A fitted model's guesses

Compound, Space group, Theory, Remark, Highest zone-center phonon [cm⁻¹]
SrFeBP2O10H2, "C2/c, monoclinic", ML-r2SCAN+U, without LO-TO splitting, 3511
Ag9Ti2HfNa3S12, "P-1, triclinic", ML-r²SCAN, without LO-TO splitting, 406